Estimated by a model fitted to DFT

- P63/mmc MoS2(0001) on I4/mmm Ca4Sb2O(001): estimated r2SCAN+rVV10 work of separation (WoS) 0.43 J m⁻²